Surrogate-model predictions

Fm-3m Co(111) on Pm-3m Pd3Sn(100); ML-estimated r2SCAN+rVV10; W_sep 3.41 J/m²
F-43m BP(110) on R-3c Fe2O3(01-12); ML-estimated r2SCAN+rVV10; W_sep 1.59 J/m²
cubic Rh(100)/orthorhombic PdSe2(001); ML-estimated r2SCAN+rVV10 (remark: this method failed a lab check: work of separation); W_sep 2.17 J/m²
cubic TiN(100)/cubic ErSb(100); ML-estimated r2SCAN+rVV10; W_sep 1.22 J/m²
cubic VN(100)/cubic ScPtSb(100); ML-estimated r2SCAN+rVV10 (remark: this method failed a lab check: work of separation); W_sep 1.32 J/m²
tetragonal CoSn2(110)/tetragonal TaRu(101); ML-estimated r2SCAN+rVV10; W_sep 3.19 J/m²
monoclinic Y2MoO6(010)/rhombohedral NaRhO2(0001); ML-estimated r2SCAN+rVV10; W_sep 1.08 J/m²
cubic Cs(100)/cubic RbCaF3(110); ML-estimated r2SCAN+rVV10 (remark: this method failed a lab check: work of separation); W_sep 0.29 J/m²
NiSi(210) with a Ru(0001) overlayer; ML-estimated r2SCAN+rVV10 (remark: this method has passed no lab check, and failed one on pairs that react); W_sep 4.27 J/m²
polar orthorhombic hafnia-structured HfO2(100) with a Re(0001) overlayer; ML-estimated r2SCAN+rVV10 (remark: this method failed a lab check: a work of adhesion's change between two substrates); W_sep 1.67 J/m²
hexagonal WB2(10-12)/cubic Li(110); ML-estimated r2SCAN+rVV10; W_sep 2.8 J/m²
hexagonal Zr(0001)/hexagonal K3P(10-10); ML-estimated r2SCAN+rVV10 (remark: this method failed a lab check: work of separation); W_sep 0.84 J/m²
I-42m Cu2CdSnTe4(001) on P213 FeSi(100); ML-estimated r2SCAN+rVV10; W_sep 1.74 J/m²
Os(0001) on Sr-ended SrSnO3(010) (orthorhombic perovskite structure); ML-estimated r2SCAN+rVV10 (remark: this method failed a lab check: a work of adhesion's change between two substrates); W_sep 0.89 J/m²
TiSi2(010) (Cmcm)/orthorhombic LaRh(111); ML-estimated r2SCAN+rVV10; W_sep 2.84 J/m²
R32 Ni3Se2(10-11) on Fd-3m YRh2(100); ML-estimated r2SCAN+rVV10; W_sep 2.09 J/m²
cubic Co2FeAl(111)/cubic Rh(111); ML-estimated r2SCAN+rVV10; W_sep 4.74 J/m²
hexagonal CoSn(0001)/cubic PdSb2(111); ML-estimated r2SCAN+rVV10; W_sep 2.83 J/m²
orthorhombic Pd3B(001)/rhombohedral LaCuO3(10-14); ML-estimated r2SCAN+rVV10; W_sep 2.56 J/m²
Pnma PtSi(011) on Fm-3m Ni(111); ML-estimated r2SCAN+rVV10; W_sep 3.47 J/m²
P63/mmc AuSn(0001) on I4/mmm TiGa3(112); ML-estimated r2SCAN+rVV10; W_sep 2.1 J/m²
R-3m MoB2(10-14) on P63mc Ru7B3(10-10); ML-estimated r2SCAN+rVV10; W_sep 4.11 J/m²
orthorhombic AgCu2PS4(110)/orthorhombic SrCO3(001); ML-estimated r2SCAN+rVV10; W_sep 0.43 J/m²
cubic Ta(110)/hexagonal NbSi2(0001); ML-estimated r2SCAN+rVV10; W_sep 5.15 J/m²